Calculated results with some random noise added

monoclinic HfO2 (P21/c), Sr on Hf's site next to Ta on Hf's site | approximate HSE06 hybrid DFT | pairing energy (isolated defects minus complex) for (Sr_Hf-Ta_Hf)′ formed from Sr_Hf′′ + Ta_Hf• 0.59 eV